Surrogate-model predictions

| formula | symmetry | system | method | result |
|---|---|---|---|---|
| β-Ga2O3 | - | Ti_Ga-Na_i pair | surrogate HSE06 | binding energy associated with Ti_Ga(+1) + Na_i(+1) → Ti_Ga–Na_i(+2) -0.35 eV |
| 2H-MoS2 | P63/mmc | Ge_Mo substitutional defect next to one Cl atom in place of a host S atom | ML-HSE06 | energy gain upon Cl_S(+1) + Ge_Mo(-1) → Cl_S–Ge_Mo(0) 0.85 eV |
| 4H-SiC | - | Cl_C-K_i pair | ML-predicted HSE06 | fixed-charge binding energy for Cl_C(-1) + K_i(+1) + e⁻ → Cl_C–K_i(-1) 1.16 eV |
| diamond-cubic Ge | Fd-3m | nearest-neighbor pair of an extra, interstitial C atom and an As atom occupying a Ge site | surrogate HSE06 | binding energy (positive if they attract) (As_Ge(+1) + C_i(-1) → As_Ge–C_i(0)) 0.62 eV |
| diamond cubic Si | Fd-3m | single Fe interstitial and one N atom in an interstitial position side by side | surrogate HSE06 | E_B (neutral) 1.46 eV |
| bixbyite Sc2O3 | - | nearest-neighbor pair of P at an O site and N in place of one O atom | surrogate HSE06 | reaction energy gain for N_O(-1) + P_O(-1) → N_O–P_O(-2) -0.11 eV |
| α-SnO | P4/nmm | S_O-V_O pair | ML-predicted HSE06 | binding energy of the 0 complex 0.21 eV |
| baddeleyite-type HfO2 | - | nearest-neighbour configuration of substitutional Be on the Hf site and C at an interstitial site | surrogate HSE06 | complex binding energy for total charge 0 3.83 eV |
| wurtzite AlN | P63mc | first-neighbour pair formed by C occupying one N site and P at a site normally held by Al | ML-predicted HSE06 | binding energy (positive if they attract) (between neutral defects) 3.68 eV |
| tetragonal SrTiO3 | - | nearest-neighbor pair of phosphorus in place of one strontium atom and chlorine substituting for oxygen | estimated HSE06 | binding energy (positive if they attract) (Fermi level at the conduction band's bottom) 0.5 eV |
| beta-Si3N4 | P63/m | Hf_Si substitution next to Sb substituting for Si | ML-predicted HSE06 | pair binding energy for a Fermi level at the valence band's top 0.03 eV |
| cubic GaP | - | Ni interstitial in the first coordination shell of interstitial F | ML-HSE06 | fixed-charge binding energy for F_i(-1) + Ni_i(0) → F_i–Ni_i(-1) 0.32 eV |
| θ-Al2O3 | - | Se_O substitution paired with W at an Al site | ML-HSE06 | charge-conserving binding energy for Se_O(0) + W_Al(-2) → Se_O–W_Al(-2) 1.08 eV |
| rhombohedral LaAlO3 | - | Li-on-Al substitution and a single Co interstitial on neighbouring sites | surrogate HSE06 | pair binding energy (Li_Al(-1) + Co_i(+3) → Li_Al–Co_i(+2)) 1.6 eV |
| zinc-blende SiGe | - | P_Si substitutional defect immediately neighbouring B substituting for Si, an ordered alloy | surrogate HSE06 | pair binding energy for a Fermi level at the conduction band's bottom 0.28 eV |
| zinc-blende GaAs | F-43m | K-on-Ga substitution directly beside one Ga atom in place of a host As atom | estimated HSE06 | binding energy for Ga_As(0) + K_Ga(0) → Ga_As–K_Ga(0) 1.23 eV |